Machine-learning estimates for known or invented materials (not calculations).

compound & symmetry & case & method & activation energy for migration [eV] \\
\hline
monoclinic Ti$_3$Te$_4$ & C2/c, No. 15 & interstitial tellurium ($\mathrm{Te_{i}}$) diffusion, path: the easiest & ML-r2SCAN+rVV10 on a learned potential's paths & 0.23 \\